Estimated by a model fitted to DFT

We ran ML-r²SCAN+rVV10 on the cubic Cu3Au(110)/cubic DyH2(110) interface and found that its separation work is 2.41 J m-2.

We ran ML-r²SCAN+rVV10 on the fcc Cu(110)/anti-ThCr2Si2-type Gd2BiO2(103) interface and found that its separation work is 1.53 J m-2.

When the tetragonal Ni3P(110)/rhombohedral SbI3(0001) interface is calculated with ML-r²SCAN+rVV10 (remark: this method failed a lab check: work of separation), the separation work is 0.6 J m-2.

When the β-W(111)/rhombohedral PtTe(0001) interface is calculated with ML-r²SCAN+rVV10, the separation work is 2.96 J m-2.